These calculated values have been blurred a little, so none is exact

According to approximate HSE06, a Ca–Be defect pair (CaGa–BeGa) in alpha-gallium nitride (remark: the host may rearrange around Be_Ga–Ca_Ga(+1)) has an E(0/1+) - E_VBM of 0.66 eV.
According to approximate HSE06, a Cl–C defect pair (ClO–CO) in m-zirconia (remark: a level of C_O–Cl_O may be missing) has an E(1−/3+) - E_VBM of 2.32 eV.
At the approximate HSE06 level, a H–P defect pair (H_i–P_Ge) in quartz-type germanium dioxide (remark: the host may rearrange around P_Ge–H_i(0)) shows an E(0/2+) - E_VBM of 3.81 eV.
At the approximate HSE06 level, a vacancy–Ge defect pair (VC–GeSi) in 4H-silicon carbide shows an E(2−/1−) - E_VBM of 3.13 eV.
According to approximate HSE06, a vacancy–F defect pair (VS–FS) in 2H-molybdenum disulfide (remark: F_S–v_S(+1) has its parts in two layers) has an E(0/1+) - E_VBM of 0.27 eV.
According to approximate HSE06, a Sn–Sc defect pair (SnHf–ScHf) in monoclinic hafnium oxide [P21/c] has an E(1−/0) - E_VBM of 0.33 eV.
According to approximate HSE06, Li on Zn's site in InGaZnO4 [P2/m] (an ordered alloy) has an E(0/1+) - E_VBM of 0.03 eV.
At the approximate HSE06 level, a Zr–C defect pair (ZrAl–CO) in α-alumina [R-3c] shows an E(1−/0) - E_VBM of 4.66 eV.